Estimated by a model fitted to DFT

1. hexagonal TiSe(10-10) on top of cubic MgIn2S4(100): ML-predicted r²SCAN+rVV10 (remark: this method failed a lab check: work of separation) interfacial work of separation 1.19 J/m2
2. tetragonal TaO2(110) on top of cubic Pb(100): ML-predicted r²SCAN+rVV10 interfacial work of separation 0.75 J/m2